# Output of a DFT surrogate for known or invented materials

We ran ML-r²SCAN+rVV10 on the Zn(0001)/corundum-structured Al2O3(0001) interface (remark: this method failed a lab check) and found that its work of separation is 0.78 J/m².
We ran ML-r²SCAN+rVV10 on the (130) beta-LaYbS3 surface and found that its surface energy is 0.77 J/m2.
When La as a dilute alloying solute in Zn (space group #141) is calculated with ML-r2SCAN, the heat of solution from its element is -0.24 eV.
When amorphous Sn66Si14Zn13Hf7 oxide is calculated with ML-r²SCAN+rVV10 (remark: a learned potential made the glass), the formation energy is -2.02 eV/atom.
We ran ML-r2SCAN on the (20-21) NaYCu6Ir2B2 surface (space group #191) and found that its surface energy is 1.62 J/m2.
We ran an ML model of a learned potential on amorphous Sb85Mg15 oxynitride with 7% N and found that its density is 4.72 g/cm³.
We ran ML-r2SCAN on amorphous SiO2/HfO2 with an oxide layer of 75% Ga and 25% Tc (remark: a learned potential made the glass; this method failed a lab check; the HfO2 is largely crystalline) and found that its threshold shift is 0.019 V.
When Zn2In4Ga5Ni2Pt6 (space group #136) is calculated with ML-r2SCAN, the plasma frequency is 4.68 eV.
We ran ML-r²SCAN+rVV10 with HSE06 band edges on α-CaF2(111) deposited on trigonal Ho2O2Se(0001) (remark: 4f levels left out) and found that its valence offset (film less substrate) is -5.16 eV.
We ran ML-r²SCAN+rVV10 on S2Se (space group #186) and found that its hole mass is 1.06 m_e.
We ran ML-r²SCAN+rVV10 on Fm-3m Pt(100) on P63mc InN(10-10) (remark: this method failed a lab check) and found that its work of separation is 2.93 J/m².
We ran ML-r2SCAN on the Hf3Rh5/Ge(110) metal-semiconductor junction and found that its interface energy is 0.62 J/m².
We ran ML-HSE06 on Mg7Np3Cr6Ni6O34 (space group #11) and found that its estimated band gap is 1.55 eV.
We ran ML-HSE06 on Ge3As2P (space group #12) and found that its electronic permittivity is 11.4.
We ran ML-r2SCAN on the (100) SrYB8 surface (space group #65) and found that its work function is 3.44 eV.
We ran ML-r2SCAN on Zr3Be on amorphous Al2O3 (remark: a learned potential made the glass) and found that its unrelaxed work of separation is 3.59 J/m².
We ran ML-r²SCAN, from the Fermi surface on ZrNi4Zn (space group #216) and found that its mean plasma frequency is 3.19 eV.
When La3AsN (space group #12) is calculated with ML-r²SCAN+rVV10, the estimated band gap is 0.00 eV.
When the GaAsP (P content 87.5%)/GaAsP (P content 18.75%) interface on a (001) GaAs substrate is calculated with ML-HSE06 with spin–orbit coupling (remark: this method failed a lab check), the electron barrier from the first layer into the second is 0.03 eV.
We ran ML-r2SCAN on Nb2Zn3Co (space group P63/mmc) and found that its shear modulus is 86 GPa.
When BaErCuS3 (space group Cmcm) is calculated with ML-r²SCAN+rVV10, the electron effective mass is 0.57 m_e.
When the (001) VPt3Te surface (space group #38) is calculated with ML-RPBE, the adsorption energy of H by RPBE is -0.15 eV.
We ran ML-r²SCAN+rVV10 with HSE06 band edges on the CuPd(110)/MgTiO3(10−14) interface and found that its electron barrier is 1.49 eV.
When L12 NbRh3(110) on rhombohedral LaAlO3(01-12), fit 3 is calculated with ML-r²SCAN+rVV10 (remark: this method failed a lab check), the work of separation is 2.21 J/m².
We ran ML-r2SCAN on the (100) Ba5CuH11 surface (space group #137) and found that its ionization potential is 3.69 eV.
When non-crystalline Si19.9Sc9.9Ti7O52.5N10.7 is calculated with ML-HSE06 (remark: a learned potential made the glass), the estimated gap with tail states is 3.62 eV.
When the (112) surface of Sr2CuAlO4 (space group P4/mmm) is calculated with ML-r2SCAN, the ionization potential is 3.95 eV.
We ran ML-r2SCAN on the (110) surface of Ni6TiO8 (space group Cmcm) and found that its surface energy is 1.40 J/m2.
When Fm-3m Rb2O(111) on Pna21 MgGeN2(010), fit 2 is calculated with ML-r²SCAN+rVV10 with HSE06 band edges, the valence offset (film less substrate) is 2.38 eV.
We ran ML-r²SCAN with HSE06 band edges on the VCoSi/ZnSe(001) metal-semiconductor junction (remark: this method failed a lab check) and found that its electron barrier is 1.31 eV.
When a dilute substitutional B impurity (BIr) in Ir (space group #64) is calculated with ML-r²SCAN+rVV10, the heat of solution from its element is 1.09 eV.
We ran ML-r²SCAN+rVV10 on Hg4N2ICl (space group #166) and found that its hole mass is 0.85 m_e.